Neural-network predictions for real and hypothetical materials (not calculations):

Compound & Space group & Theory & Effective mass of electrons [m_e] \\
\hline
BeCrMgO$_{6}$Sr & F$\bar{4}$3m, #216 & ML-r2SCAN & 1.45 \\
NaLiMgSiTe4 & C2/c & ML-r2SCAN+rVV10 & 0.56 \\
Cs$_{2}$F$_{12}$TeTl$_{2}$Zr & P$\bar{1}$, #2 & ML-r2SCAN & 3.6 \\
NaScI4 & C2/m & ML-r2SCAN+rVV10 & 1.73 \\